Machine-learning estimates, not calculations

[surrogate HSE06] monoclinic HfO2, nearest-neighbour pair of the Li interstitial and W occupying one Hf site: binding energy (attraction positive) for W_Hf(-3) + Li_i(0) → W_Hf–Li_i(-3) = 1.21 eV
[ML-estimated HSE06] 4H-SiC, single S atom replacing Si next to substitutional W on the Si site (remark: shallow levels aren't counted): position of the +2/+1 level above the VBM = 1.64 eV